## Al2Ru4GaAs3 (space group P-4m2)
ML-r2SCAN meta-GGA results
formation energy: -0.37 eV per atom